Formula  Symmetry  Case  Functional  Ionization potential (IP) [eV]
orthorhombic Be3TeSe2  Cmc2_1  (221) surface  ML-r2SCAN+rVV10  6.06
Pb2B2S5  P41212  (001) surface  ML-r2SCAN+rVV10  5.60